Compound, Space group, Case, Functional, Result
ordered Na₀.₅Li₀.₅NbTl₂S₄, Ama2, -, ML-r2SCAN shifted to the HSE06 gap, birefringence at a wavelength of 589 nm 0.09
B2Te3, C2/c, -, ML-r2SCAN shifted to the HSE06 gap + SOC, birefringence at a wavelength of 589 nm 0.9
RbAgF₂ (rubidium silver fluoride), I-42d, -, ML-r2SCAN shifted to the HSE06 gap, ordinary index n_o at 589 nm (E ⊥ c) 1.6
FeRuSe4, P2/m, -, ML-r²SCAN, phonon free energy at 600 K -117 meV/atom
HgFeO2, R-3m, "(01-15) surface, from the bulk band edges", ML-r2SCAN+U, conduction band minimum below the vacuum level 4.4 eV
intermetallic SrGa₄Zn₂, I4/mmm, -, ML-r²SCAN, imaginary part of the dielectric constant due to interband transitions at 3 eV 14
ordered TiSe₁.₅S₀.₅, Pm, -, ML-r2SCAN+rVV10, best-axis ρλ 101 ×10⁻¹⁶ Ω m²
GaSb₇ (gallium antimonide), Pm, -, ML-r2SCAN+rVV10, cohesive energy including spin-orbit coupling 2.7 eV/atom